Output of a DFT surrogate for materials that may not exist (not first-principles results):

[ML-RPBE] Sc3Ta4Ti9Si8 (space group P-6m2), (10-12) face: E_ads of OH (RPBE) = -2.31 eV
[ML-r2SCAN+rVV10] LiDyS2 (space group R-3m), (10-14) face, from the bulk band edges (remark: 4f levels left out): ionization potential = 5.52 eV
[ML-r2SCAN+rVV10] CdCaTe2 (space group Pna21), (210) surface: surface energy γ = 0.39 J/m^2
[an ML model of the study of adsorption in HSE06+D4 (starting from r2SCAN's structures)] Be2Nb2O7 (space group P-1), (111) face: ΔE_ads(CO) at the HSE06-D4 level = -0.65 eV
[ML-r2SCAN+rVV10] double-layer Cr2CCl2 (remark: this method failed a lab check): ideal work of separation = 0.260 J/m^2
[ML-r2SCAN with HSE06 band edges] Pr14Mo5O36 (space group C2), interstitial O, in the growth that favours it most (remark: further charges may be stable): defect formation enthalpy with the Fermi energy at midgap = 1.55 eV
[ML-r2SCAN] La3YMg2 (space group I4/mmm): intrinsic resistivity at 300 K = 90 μΩ-cm
[ML-r2SCAN with HSE06 band edges] BeSiAsP (space group I212121), Li dopant on a Be site, growth conditions giving the lowest defect formation energy (remark: further charges may be stable): defect formation enthalpy with the Fermi energy at midgap = 1.00 eV
[ML-r2SCAN] NiCuBe2 (space group Fm-3m): predicted band-gap energy = 0.00 eV
[ML-r2SCAN] Cs9Os4O21 (space group P1): effective mass of a hole (m*_h) = 38 mₑ
[ML-r2SCAN with HSE06's shift] amorphous Y91La9 oxide (remark: a learned potential made the glass; this method failed a lab check): predicted Tauc gap = 5.17 eV
[ML-r2SCAN with HSE06 band edges] Mg2TaN3 (space group C2/m), H interstitial, growth conditions giving the lowest defect formation energy (remark: further charges may be stable): defect formation enthalpy with the Fermi energy at midgap = 0.90 eV